Estimates for ideal, clean interfaces

estimated r2SCAN+rVV10 gives Cu2ZnSiTe4(110) (I-42m) covered by CaS(100) (Fm-3m) a work of separation per unit area of 0.54 J m-2.

estimated r2SCAN+rVV10 gives PtTe(0001) (R-3m) covered by V2GaC(0001) (P63/mmc) a work of separation per unit area of 2.64 J m-2.